Estimates, from a fitted model

ML-estimated lattice constant a [Å]
P-421m KEuHfO4, 5.421
Mn₃CoSi₀.₀₂Ge₀.₉₈ (P2₁3, No. 198), 6.305
Fm-3m RbTlF3, 7.30
Ge1 W1 Y1 (F4̄3m, No. 216), 5.546
SmCoBi intermetallic (F4̄3m, No. 216), 6.75
Bi₃.₇₉O₂.₉₁Se₀.₀₉ (R3̄m, No. 166), 4.731
Fm-3m GdPd2Tl, 6.54
Cl1 F4 N1 O6 P4 (P6/mmm, No. 191), 8.12